## RbU(SO4)2 (space group P63/mmc)
ML-r²SCAN+U results
hole DOS mass mdh: 25.4 m_0

## Ta3NbSi9Ge3H2 (space group C2/m)
ML-r2SCAN results
magnetic moment: 0.000 μ_B/atom